Learned estimates of DFT results for possibly hypothetical materials.

crystal & space group & system & functional & remark & result \\
\hline
TmSc$_3$O$_6$ & Pnma, #62 & - & ML-PBE0 & - & low-frequency dielectric constant 22.2 \\
LaCrTe$_3$ & Pnma, #62 & - & ML-r2SCAN+rVV10 & - & hole effective mass 0.36 mₑ \\
Ti$_4$Ce$_3$B & P1, #1 & - & ML-DFT (r2SCAN) & - & average linear thermal expansivity at T = 300 K 9.1 ×10⁻⁶ K⁻¹ \\
Mg$_3$Ni$_9$NO$_{20}$ & P$\bar{1}$, #2 & - & ML-DFT (r2SCAN) & - & shear modulus of elasticity 66 GPa \\
LaBiO$_3$ & C2/c, #15 & (110) face & ML-r2SCAN+rVV10 & - & ionization energy 5.07 eV \\
MgCo$_4$S$_8$ & R$\bar{3}$m, #166 & Mg–Co exchange defect, charge: 0 & ML-r2SCAN+U & - & site-exchange energy for two neighboring atoms 0.54 eV \\
Sb(AsO$_4$)Cl & P$\bar{1}$, #2 & - & ML-r2SCAN+U & - & m$_e$* 1.06 mₑ \\
CdHgSO & Cmc2$_1$, #36 & at 300 K & ML-r2SCAN+rVV10 & - & isotopically pure lattice thermal conductivity 0.91 W m-1 K-1 \\
Li in Cu at 500 K & - & - & ML-DFT (r2SCAN) & - & segregation free energy at grain boundaries (ΔF$_{seg}$) -0.25 eV \\
a-HfO$_2$–ZrO$_2$–Nb$_2$O$_5$ (63.7 mol% HfO$_2$, 24.6 mol% ZrO$_2$, 11.7 mol% Nb$_2$O$_5$) & - & - & ML-r2SCAN+rVV10 & a learned potential made the glass & elastic modulus 132 GPa \\
amorphous W$_{68}$Y$_{32}$ alloy (at.%) & - & - & ML-DFT (r2SCAN) & a learned potential made the glass; the modulus is about 15% above a fully relaxed glass's & elastic modulus 96 GPa \\
BaYRuAs$_2$ & P$\bar{3}$m1, #164 & - & ML-DFT (r2SCAN) & - & plasma frequency 3.09 eV \\
Ti6H8Cs10O10 & P-1 & - & ML-hybrid DFT (HSE06) & - & estimated band-gap energy 1.69 eV \\
chromium in silver at 550 K & - & - & ML-DFT (r2SCAN) & - & segregation free energy at grain boundaries (ΔF$_{seg}$) -0.04 eV \\
Ba7Sn3O2 & Cmmm & - & ML-DFT (LDA) & - & K$_0$ 40.3 GPa \\
Fm-3m YP(100) on I-42d AgAlTe2(101) & - & - & ML-r2SCAN+rVV10 with HSE06 band edges & this method failed a lab check & n-type barrier height 1.26 eV \\
largely disordered Y$_3$Rh on a-HfO$_2$ & - & - & ML-DFT (r2SCAN) & a learned potential made the glass & work of separation with slabs frozen at the interface geometry 3.99 J/m² \\
BeTeO4 & I-4 & - & ML-DFT (r2SCAN) & - & average linear thermal expansivity at T = 300 K 10.1 ×10⁻⁶ K⁻¹ \\
Sr5Li6Nb4Ge3O20 & P3121 & - & ML-DFT (r2SCAN) & - & hole effective mass 1.39 mₑ \\
YbSr$_2$O$_4$ & C2/m, #12 & - & ML-hybrid DFT (HSE06) & - & estimated band-gap energy 3.11 eV \\
MgAgF$_5$ & C2/c, #15 & - & ML-r2SCAN+U and HSE06 & - & low-frequency dielectric constant 6.32 \\
Sc3Co2ZnAl3 & P-62m & - & ML-DFT (r2SCAN) & - & formation energy from the elements -0.41 eV atom⁻¹ \\
LiTl2USe4 & P2/m & calculated at 300 K & ML-r2SCAN+rVV10 & - & isotopically pure lattice thermal conductivity 0.78 W m-1 K-1 \\
junction between MgS$_{0.75}$Te$_{0.25}$ and Al$_{0.4375}$Ga$_{0.5625}$As, pseudomorphic on InP(001) & - & - & ML-HSE06 with spin–orbit coupling & this method failed a lab check & valence-band edge of MgS$_{0.75}$Te$_{0.25}$ above that of Al$_{0.4375}$Ga$_{0.5625}$As -1.24 eV \\